# Machine-learning estimates for possibly hypothetical materials

| crystal | symmetry | method | transverse speed of sound [km/s] |
|---|---|---|---|
| Au3Ge7 | Im-3m | ML-r²SCAN | 1.50 |
| Rh3NiRe4 | Pmmm | ML-r²SCAN | 3.24 |